Values estimated by a neural network for possibly hypothetical materials (not simulated directly):

ML-DFT-PBEsol run on TiPd12In3 (P4/mmm) finished: shear modulus = 57 GPa
ML-DFT-HSE06 run on Ba2BN2Br (R-3m), Mg-for-N substitution (remark: further charges may be stable) finished: transition level above valence band (0/-1) = 2.8 eV